- monoclinic Mn2GeS3(010) slab (Cc, #9): ML-r²SCAN estimated electronic band gap of the surface 1.11 eV